{"compound": "GeTaTe", "space_group": "P4/nmm", "method": "ML-DFT (r2SCAN)", "interband ε2 (2 eV)": 11}
{"compound": "CuIn4Sc", "space_group": "Pmma", "method": "ML-DFT (r2SCAN)", "interband ε2 (2 eV)": 27}